Estimates for ideal, clean interfaces

Task: estimate the estimated r²SCAN+rVV10 result for a cubic PbF2(110)/SiC(100) (F-43m) stack.
Answer: work of separation 1.4 J/m²

Task: estimate the estimated r²SCAN+rVV10 result for P63/mmc Ti3SiC2(0001) on P6/mmm HfB2(0001).
Answer: work of separation 7.81 J/m²

Q: What does estimated r²SCAN+rVV10 give for Pm-3m VIr3(110) on Fm-3m Al(111)?
A: The work of separation is 4.94 J/m².

Q: What does estimated r²SCAN+rVV10 give for a hexagonal CdSe(11-20)/trigonal BaMg2As2(0001) stack?
A: The work of separation is 0.64 J/m².